Sn2Zn2Eu (P4/nmm) by ML-DFT-r2SCAN => plasma energy 4.27 eV
Co2FeW (P4/mmm) by ML-DFT-r2SCAN => plasma energy 4.28 eV
AgMoHf2 (P4/mmm) by ML-DFT-r2SCAN => plasma energy 4.78 eV
Zr3Zn2B2Ir3 (R-3m) by ML-DFT-r2SCAN => plasma energy 3.26 eV
ZrZn4Y5 (P4/mmm) by ML-DFT-r2SCAN => plasma energy 3.05 eV
Ga2PtCa5 (I4/mcm) by ML-DFT-r2SCAN => plasma energy 2.37 eV
Ga2AgY (Cmcm) by ML-r2SCAN, from the Fermi surface => average plasma frequency 4.16 eV
Pt3Ir5TmY (P6/mmm) by ML-DFT-r2SCAN => plasma energy 4.06 eV
SSi (Cmcm) by ML-DFT-r2SCAN => plasma energy 0.80 eV
MoN (molybdenum mononitride) (Cm) by ML-DFT-r2SCAN => plasma energy 3.19 eV
ordered Zr0.25Ti0.75Al3 (Im-3m) by ML-r2SCAN, from the Fermi surface => average plasma frequency 4.17 eV
ZrGa5Zn (C2/c) by ML-DFT-r2SCAN => plasma energy 5.13 eV
Ag9Fe2In24Zn6 (C2/m) by ML-DFT-r2SCAN => plasma energy 3.88 eV
CaAgIn (Pnma) by ML-DFT-r2SCAN => plasma energy 3.87 eV
Cu2La3Pd (Pmc2_1) by ML-DFT-r2SCAN => plasma energy 2.47 eV
Ta5In6Si2Pd3 (C2/m) by ML-DFT-r2SCAN => plasma energy 2.69 eV
ordered Hf0.5Zr0.5Pd (Amm2) by ML-DFT-r2SCAN => plasma energy 3.45 eV
ZnNi9As2 (R3) by ML-DFT-r2SCAN => plasma energy 2.14 eV
La2Pt4ZnP3 (I4mm) by ML-DFT-r2SCAN => plasma energy 3.68 eV
AlZn2Pt3 (P-3m1) by ML-DFT-r2SCAN => plasma energy 7.56 eV
Co9MoV2 (R3m) by ML-DFT-r2SCAN => plasma energy 2.76 eV
AgV2Sc2 (Immm) by ML-DFT-r2SCAN => plasma energy 2.50 eV
CaRh4NiCo2 (R-3m) by ML-DFT-r2SCAN => plasma energy 3.86 eV
Ti4C2AsTe (P-6m2) by ML-DFT-r2SCAN => plasma energy 3.33 eV